ML-r2SCAN+rVV10 gives tetragonal SrO₂(001) covered by tetragonal Nb₅Te₄(100) (remark: this method failed a lab check) a work of separation of 0.86 J/m².
ML-r2SCAN+rVV10 gives TiO₂(100) [P4₂/mnm] covered by orthorhombic PtF₄(100) (remark: this method failed a lab check) a work of separation of 1.22 J/m².
ML-r2SCAN+rVV10 gives rhombohedral AlF₃(101̄1) covered by bcc Cs(111) (remark: this method failed a lab check) a work of separation of 0.82 J/m².
ML-r2SCAN+rVV10 gives cubic Ge(110) covered by tetragonal Fe₂B(101) (remark: this method failed a lab check) a work of separation of 2.57 J/m².
ML-r2SCAN+rVV10 predicts that rhombohedral SrZrN₂(101̄4) covered by pyroxene-type BiGaO₃(010) (remark: this method failed a lab check) has a work of separation of 0.88 J/m².
ML-r2SCAN+rVV10 predicts that hexagonal Ti₂InN(0001) covered by rhombohedral Ni₃S₂(101̄1) (remark: this method failed a lab check) has a work of separation of 3.78 J/m².
ML-r2SCAN+rVV10 predicts that tetragonal Mo₅Si₃(101) covered by D03-ordered Fe₃Al(111), lattice match 3 (remark: this method failed a lab check) has a work of separation of 4.90 J/m².
ML-r2SCAN+rVV10 predicts that Fm-3m Al(100) on I-4 Cu2ZnGeTe4(100) (remark: this method failed a lab check) has a work of separation of 1.08 J/m².
ML-r2SCAN+rVV10 gives orthorhombic MgB₄(100) covered by cubic GaP(100) (remark: this method failed a lab check) a work of separation of 1.47 J/m².
ML-r2SCAN+rVV10 gives Pm-3m CoAl(110) on I4/mmm CaO2(001) (remark: this method failed a lab check) a work of separation of 4.70 J/m².
ML-r2SCAN+rVV10 gives R-3c GaF3(01-12) on Pbcn MgNb2O6(010) (remark: this method failed a lab check) a work of separation of 1.33 J/m².
ML-r2SCAN+rVV10 gives Cmcm ZrSi(111) on C2/c BiVO4(110) (remark: this method failed a lab check) a work of separation of 1.35 J/m².
ML-r2SCAN+rVV10 predicts that orthorhombic Na₃AgO₂(001) covered by body-centered cubic Nb(110) (remark: this method failed a lab check) has a work of separation of 1.54 J/m².
ML-r2SCAN+rVV10 predicts that monoclinic ScNbO₄(110) covered by tetragonal MgF₂(100) (remark: this method failed a lab check) has a work of separation of 1.08 J/m².
ML-r2SCAN+rVV10 predicts that I4/mmm Ba2ZnN2(001) on Pnma Ni2Ge(100) (remark: this method failed a lab check) has a work of separation of 1.89 J/m².
ML-r2SCAN+rVV10 predicts that cubic Cs₂TeBr₆(111) covered by orthorhombic MoGe₂(001) (remark: this method failed a lab check) has a work of separation of 0.78 J/m².